formula & space group & theory & remark & result \\
\hline
In0.3125Ga0.6875As/Al0.875Ga0.125As0.8125Sb0.1875 on GaAs(110) & - & ML-HSE06+SOC & this method failed a lab check & conduction band lineup (Al₀.₈₇₅Ga₀.₁₂₅As₀.₈₁₂₅Sb₀.₁₈₇₅ measured from In₀.₃₁₂₅Ga₀.₆₈₇₅As) 0.27 eV \\
strontium magnesium hafnium oxide (Sr₂₃MgHf₄O₃₂) & Cmmm, no. 65 & ML-hybrid DFT (HSE06) & - & optical dielectric constant 3.26 \\
AlLiRbCsF₆ & Cm, no. 8 & ML-hybrid DFT (HSE06) & - & optical dielectric constant 2.03 \\
amorphous Se₀.₅Ge₀.₄₁As₀.₀₉ & - & ML-r²SCAN+D3 & a learned potential made the glass & predicted energy gap excluding band tails 1.48 eV \\